{"compound": "Ba5In5PtAu8", "space_group": "P2/c", "method": "ML-r²SCAN", "highest plasma frequency [eV]": 3.5}
{"compound": "CdB4O6F2", "space_group": "P-1", "method": "ML-r²SCAN", "estimated least direct gap with spin-orbit coupling [eV]": 5.6}